Machine-learning estimates, not calculations

Crystal  Symmetry  System  Method  Migration barrier [eV]
orthorhombic HfO₂  Pca2₁  migration of the N_O–V_O pair, polar orthorhombic, q=-1  ML-estimated r²SCAN  2.88